Surrogate-model predictions

β-Ga2O3, Nb at a Ga site paired with Si replacing a Ga atom; ML-HSE06 (remark: shallow levels aren't counted); location of ε(+2/+1) above the valence band edge: 3.29 eV
bixbyite In2O3, Be occupying one In site next to one Mo atom in place of a host In atom; ML-estimated HSE06 (remark: shallow levels aren't counted); transition level for +2/+1 relative to the VBM: 2.06 eV
bixbyite Y2O3, nearest-neighbor pair of a K interstitial and As in place of one Y atom; ML-predicted HSE06 (remark: shallow levels aren't counted); transition level above valence band (-1/-3): 4.98 eV
zinc-blende GaAs, nearest-neighbor pair of magnesium substituting for gallium and chlorine substituting for arsenic; ML-HSE06 (remark: shallow levels aren't counted); location of ε(+1/-1) above the valence band edge: 1.23 eV